Approximate values from a learned model.

Calculations on Ra4Ca7MgAs8 [C2/m] with ML-r²SCAN+rVV10 yield a hole effective mass of 1.6 m_e. Calculations on MnCr2O4 [C2/m] with ML-r²SCAN and PBEsol+U yield an ε_inf of 5.9.